Estimated by a model fitted to DFT

When a tetragonal W5Si3(110)/cubic RuSi(100) junction is calculated with ML-estimated r2SCAN+rVV10 (remark: this method failed a lab check: work of separation), the work of separation is 4.2 J/m².
When Fm-3m PtSn2(110) on Pmn21 WTe2(001) is calculated with ML-estimated r2SCAN+rVV10, the work of separation is 0.4 J/m².
We ran ML-estimated r2SCAN+rVV10 on P63/mmc AlTi4N3(0001) on P42/mnm MgH2(101) (remark: this method failed a lab check: work of separation) and found that its work of separation is 2.6 J/m².
We ran ML-estimated r2SCAN+rVV10 on an orthorhombic RuB2(110)/tetragonal TaMoN(001) junction and found that its work of separation is 2.1 J/m².